ML-r²SCAN predicts that CsZn2In2P5 in Fmmm has an ε_inf of 9.4.

ML-r²SCAN predicts that MnZrO3 in P63cm has an ε_inf of 4.77.

ML-HSE predicts that KH2F3 in C2/m has an ε_inf of 1.86.

ML-r²SCAN gives K3AuTe in Cmcm an electronic part of the relative permittivity at the r²SCAN level of 4.28.

ML-r²SCAN gives Li2Ca2MgSn2S6 in R-3m an electronic part of the relative permittivity at the r²SCAN level of 6.75.

ML-HSE predicts that SrSmGaO4 in Pna21 has an ε_inf of 3.59.

ML-r2SCAN+U and HSE06 gives Mn2FeYO6 in P1 an ε_inf of 6.01.

ML-HSE gives Sr2CuGeO5 in Pca21 an ε_inf of 3.40.